Surrogate-model predictions

1. R-3m TlBiS2(0001) on I41/a BaMoO4(112): estimated r²SCAN+rVV10 W_sep 0.31 J/m^2
2. TiAl(101) on MgTiO3(0001) (ilmenite structure): estimated r²SCAN+rVV10 (remark: this method failed a lab check: a work of adhesion's change between two substrates) W_sep 1.72 J/m^2
3. hexagonal AlB₂ (101̄1)/cubic Mo₃Ga (110) stack: estimated r²SCAN+rVV10 W_sep 4.31 J/m^2
4. Pmn21 Cu2MgSiSe4(010) on C2/c ZrMo2O8(20-1): estimated r²SCAN+rVV10 W_sep 0.61 J/m^2